Crystal & Theory & Remark & Modulus of elasticity in tension [GPa] \\
\hline
amorphous Ta53Pb24Bi23 oxide & ML-r2SCAN+rVV10 & a learned potential made the glass & 57 \\
Si-Sr-O glass (cation ratio Si:Sr = 94:6) & ML-r2SCAN+rVV10 & a learned potential made the glass & 67 \\
amorphous Y45Mg45B10 oxide & ML-r2SCAN+rVV10 & a learned potential made the glass & 112 \\
amorphous Ge53Zn17Te30 & ML-r2SCAN+rVV10 & a learned potential made the glass & 51.1 \\
Nb-Ta-O glass (cation ratio Nb:Ta = 57:43) & ML-r2SCAN+rVV10 & a learned potential made the glass & 74 \\
silicon zinc oxide glass (Si₀.₇₅Zn₀.₂₅O₁.₇₅) & ML-r2SCAN+rVV10 & a learned potential made the glass & 61 \\
Y-doped Ga₂O₃ glass (17 cation % Y) & ML-r2SCAN+rVV10 & a learned potential made the glass & 113 \\
amorphous B55Hf45 oxynitride with 40% N & ML-r2SCAN+rVV10 & a learned potential made the glass & 118 \\
Te-Se-Ge glass (43 at.% Se and 13 at.% Ge, balance Te) & ML-r2SCAN+rVV10 & a learned potential made the glass & 16.5 \\
amorphous La34Hf32Al23N11 oxide & ML-r2SCAN+rVV10 & a learned potential made the glass & 108 \\
amorphous Sn13Te87 & ML-r2SCAN+rVV10 & a learned potential made the glass & 21.4 \\
amorphous La14B32H32N22 at 2.500 g/cm³ & ML-r2SCAN+rVV10 & a learned potential made the glass & 200 \\
Mo-H glass (11 at.% H, balance Mo, mass density 2.359 g cm⁻³) & ML-r2SCAN+rVV10 & a learned potential made the glass & 200 \\
amorphous Co36Fe42B11Ta11 & ML-r2SCAN & a learned potential made the glass; the modulus is about 15% above a fully relaxed glass's & 165 \\
Te-Ge glass (23 at.% Ge, balance Te) & ML-r2SCAN+rVV10 & a learned potential made the glass & 19.6 \\
titanium aluminum silicon oxide glass (Ti₀.₆₅Al₀.₂₇Si₀.₀₈O₁.₈₆₅) & ML-r2SCAN+rVV10 & a learned potential made the glass & 126 \\
amorphous P60Mg40 & ML-r2SCAN & a learned potential made the glass; the modulus is about 15% above a fully relaxed glass's & 60 \\
amorphous Hf54Ta35Si11 oxide & ML-r2SCAN+rVV10 & a learned potential made the glass & 115 \\
lutetium strontium tin indium oxide glass (Lu₀.₄₆Sr₀.₂₅Sn₀.₁₇In₀.₁₂O₁.₄₆) & ML-r2SCAN+rVV10 & a learned potential made the glass & 95 \\
non-crystalline Fe-B-Ni (22 at.% B and 12 at.% Ni, balance Fe) & ML-r2SCAN & a learned potential made the glass; the modulus is about 15% above a fully relaxed glass's & 175 \\
amorphous Sn18Se71Te11 & ML-r2SCAN+rVV10 & a learned potential made the glass & 16.2 \\
amorphous Pb-Hf-Al-O (cation ratio Pb:Hf:Al = 34:33:33) & ML-r2SCAN+rVV10 & a learned potential made the glass & 77 \\
non-crystalline Ti-Zr-Cu (19 at.% Zr and 13 at.% Cu, balance Ti) & ML-r2SCAN & a learned potential made the glass; the modulus is about 15% above a fully relaxed glass's & 81 \\
amorphous Y36Sb8Te56 & ML-r2SCAN+rVV10 & a learned potential made the glass & 37.9 \\